{"formula": "Tm2Cd6Cu9Ni3Ir14", "sg": "P4mm", "xc": "ML-r2SCAN", "resistivity at 300 K [μΩ cm]": 24.6}
{"formula": "β-AlGaO3/β-AlIn0.25Ga0.75O3 on β-Ga2O3(010)", "xc": "an ML model of a dielectric-dependent hybrid+SOC", "remark": "this method failed a lab check", "electron barrier from the first layer into the second [eV]": -0.47}
{"formula": "orthorhombic DyCuGe", "sg": "Pnma, #62", "xc": "ML-r2SCAN", "resistivity at 300 K [μΩ cm]": 50}
{"formula": "monoclinic Tl3IBrF", "sg": "P2_1/m, #11", "xc": "ML-r²SCAN+rVV10", "predicted band gap [eV]": 2.61}
{"formula": "orthorhombic Fe2ScGa3(110)", "sg": "Cmcm, #63", "xc": "an ML model of the study of adsorption in HSE06 (starting from r²SCAN's structures)", "adsorption energy of OH by HSE06 [eV]": -1.20}
{"formula": "Tl (0001)/B-terminated MoB2 (0001) (rhombohedral MoB2 structure) stack", "xc": "ML-r²SCAN+rVV10", "remark": "this method failed a lab check", "work of separation [J/m²]": 1.52}
{"formula": "amorphous La2Zr2O7 on 4H-SiC", "xc": "ML-r²SCAN with hybrid band edges", "remark": "a learned potential made the glass; this method failed a lab check", "electron barrier [eV]": 0.32}
{"formula": "GeSb4As2Pb2S12", "sg": "P-1", "case": "Ge migration by the vacancy mechanism, charge: 2, path: the easiest", "xc": "ML-HSE06 on a learned potential's paths", "migration barrier [eV]": 1.41}
{"formula": "cubic Ce3SnO8(111)", "sg": "Pm-3m, #221", "xc": "ML-r2SCAN", "ionization potential [eV]": 6.69}
{"formula": "a-Ga27Sb12Te61", "xc": "an ML model of a learned potential", "density [g/cm³]": 5.44}
{"formula": "AgNaIn2S4", "sg": "I-4", "case": "neutral S vacancy, S-rich", "xc": "ML-r2SCAN", "formation energy [eV]": 2.29}
{"formula": "monoclinic Sr2NiTeO6", "sg": "C2/m, #12", "xc": "ML-r2SCAN", "mean electron effective mass [electron masses]": 0.45}